All results below come from a machine-learned surrogate that estimates what the named method would give; none is a calculation or measurement. Some random noise has been added.

System: the Co(0001)-on-CeO2(111) (fluorite structure) interface carrying 0.43 ML of Cl (remark: this method failed a lab check: a work of adhesion's change between two substrates); functional: ML-r2SCAN+rVV10; relaxed film-substrate work of separation: 0.5 J/m2.
The ML-HSE06 result for the binding energy (drop in energy from two distant neutral defects to one neutral pair) of Cu on a host lattice site next to one Zr atom in an interstitial position in germanium is about 2.6 eV.
The ML-HSE06 functional places the defect-pair binding energy for a complex of an extra Zr atom between lattice sites and Ga substituting for Si at nearest-neighbour separation in SiO2 (P3221) (remark: all defects neutral) at 7.2 eV.
Property: segregation energy per atom (most stable interface position minus a position inside the semiconductor); system: ScAl3 on SiGe(001) with Au at an interstitial site at the interface (remark: an idealized interface); ML-r2SCAN value: -3.5 eV.
For the nearest-neighbour pair of the S_i defect and Ru occupying one Ge site in SiGe, ML-HSE06 gives the pair binding energy (neutral charge states, negative if unbound) as 1.1 eV.
Method: ML-HSE06; property: pairwise binding energy; structure: an extra F atom between lattice sites and Br occupying one Ge site on neighbouring sites in SiGe, ordered as zinc blende (the real alloy is random) (remark: all defects neutral); value: 2.7 eV.
Within the ML-r2SCAN approximation, the best-site segregation energy for the N_Ge substitutional defect at the Ge(111) face beneath a layer of ZrGe (remark: an idealized interface) takes the value -3.4 eV.
The relaxed film-substrate work of separation for a film of Au(111) on rock salt-type BaO(001) with C at an areal density of 4.7 nm^-2 at the interface (remark: this method failed a lab check: a work of adhesion's change between two substrates), according to ML-r2SCAN+rVV10, is 0.85 J/m².
For reference, the ML-r2SCAN segregation energy (final minus initial energy as the dopant leaves the semiconductor interior for the best interface site) for the As_Si substitutional defect at the junction of Zn and Si(110) (remark: an idealized interface) is -1.1 eV.
As for an interstitial Cl atom next to Zn substituting for Sn in SnO2 (P42/mnm), the pair binding energy (energy of the isolated neutral defects minus that of the neutral pair) with ML-HSE06 comes out at about 2.81 eV.
The ML-r2SCAN result for the interfacial work of separation of the Al(001)/TiSi2(111) (C54 structure) stack with C at a coverage of 0.81 ML between the layers (remark: not checked against measurements) is 1.1 J/m².
Applied to H at an interstitial site in the interfacial region of FeB4 (relaxed from COD 1512396)/SiGe(001) (remark: an idealized interface), ML-r2SCAN gives the energy of segregation (dopant at the optimal interface site minus dopant in the semiconductor) as -0.82 eV.
